Estimates, from a fitted model

ML-estimated direct band gap [eV]:
Ag1.99Mg0.08Te0.92: 0.63
HfMg2Cu2S5: 1.7
LaMo0.2W0.8N3: 2.0
Ca0.55Cu0.45O: 2.4
ordered Ba0.5Sr0.5Te: 3.1
Rb3Bi2Cl9: 3.8
SrSbCuSe3: 1.6
WReI4: 1.0